N22H30NiS4 (P-1) was studied in ML-r2SCAN+rVV10, where its effective mass of a hole (m*_h) equals 13.2 m_e.

Within ML-r2SCAN+U, Ba30CoVO32 (P4/mmm) is found to have an effective mass of a hole (m*_h) of 9.7 m_e.